double perovskite WNiCa2O6(010), from the bulk band edges by ML-HSE06 -> VBM depth below vacuum 7.51 eV